Estimates for ideal, clean interfaces

{"formula": "Pna21 LiB3O5(100) on I41/a SrMoO4(112)", "xc": "ML-estimated r2SCAN+rVV10", "ideal work of separation [J m⁻²]": 0.84}
{"formula": "cubic CoSi₂(110)/cubic LuMg(100)", "xc": "ML-estimated r2SCAN+rVV10", "ideal work of separation [J m⁻²]": 3.68}
{"formula": "rock salt-structured HfN(001) with a Sr(001) overlayer", "xc": "ML-estimated r2SCAN+rVV10", "remark": "this method has passed no lab check, and failed one on pairs that react", "ideal work of separation [J m⁻²]": 1.05}
{"formula": "cubic Ir₂P(111)/orthorhombic SrY₂O₄(100)", "xc": "ML-estimated r2SCAN+rVV10", "remark": "this method failed a lab check: work of separation", "ideal work of separation [J m⁻²]": 1.02}